Predictions of a model fitted to DFT for real and hypothetical materials (not first-principles results):

[ML-DFT-r2SCAN] ReTi₂B₃ (space group Pnma, orthorhombic), V_B⁰ center, B-rich limit: E_form = 2.19 eV
[ML-DFT-r2SCAN] Ir₈Fe₃Ge (space group P6̄2m, hexagonal), V_Ge⁰ center, Ge-rich limit: E_form = 1.56 eV
[ML-DFT-r2SCAN] BaPdNi2 (space group P63/mmc), neutral Pd vacancy, Pd-rich: E_form = 1.17 eV
[ML-DFT-r2SCAN] Mg2FeRe5B2 (space group P4/mbm), neutral Fe vacancy, Fe-rich: E_form = 2.15 eV
[ML-DFT-r2SCAN] V₃TlO₉ (space group C2/c, monoclinic), Vac_O⁰ center, O-rich limit: E_form = 1.99 eV
[ML-DFT-r2SCAN] Er₂TeO₆ (space group P4₂/mnm, tetragonal), V_O⁰ center, O-rich limit: E_form = 3.40 eV
[ML-DFT-r2SCAN] lanthanum fluoride selenide (space group P4/nmm, tetragonal), V_F⁰ center, F-rich limit: E_form = 6.28 eV
[ML-DFT-r2SCAN] Be₃GePN₅ (space group Pna2₁, orthorhombic), V_N⁰ center, N-rich limit: E_form = 4.24 eV